Approximate values from a learned model.

formula	space group	case	method	remark	result
Fe (110)/Bi2Te3 monolayer contact	-	-	ML-r²SCAN+rVV10 with HSE06 band edges	this method failed a lab check	barrier height ΦBn -0.71 eV
Sn2AlLa2	#71	-	ML-r2SCAN meta-GGA	-	electrical resistivity at 300 K 56 micro-ohm cm
GaYHf2	#11	-	ML-r2SCAN meta-GGA	-	modulus of rigidity 45.0 GPa
ScBi12O20	I23	(111) surface	ML-r2SCAN meta-GGA	-	surface energy 0.48 J/m^2
CuNi5Si3	#11	-	ML-r2SCAN meta-GGA	-	formation energy -0.44 eV/atom
CdK2O2	#60	Ce dopant on a Cd site (Ce_Cd), growth conditions giving the lowest defect formation energy	ML-r²SCAN with HSE06 band edges	further charges may be stable	defect formation energy at mid-gap 0.59 eV
TaW30N48	P-31m	neutral Ta vacancy, Ta-rich	ML-r2SCAN meta-GGA	-	energy of formation 4.46 eV
HgGd2Ba2Se5	#166	-	ML-r²SCAN+D4	-	predicted band gap Eg 1.39 eV
CoSrKCl5	#15	-	ML-r²SCAN+U+rVV10	without LO-TO splitting	highest optical phonon frequency at Γ 300 cm⁻¹
NbSb7O8	#191	-	ML-rev-vdW-DF2	-	predicted band gap Eg 0.00 eV
Sb2Te3	#14	-	ML-r2SCAN meta-GGA	-	electronic contribution to the dielectric constant from r2SCAN 19.4
ThZnO3	#161	-	ML-r2SCAN meta-GGA	-	electronic contribution to the dielectric constant from r2SCAN 4.51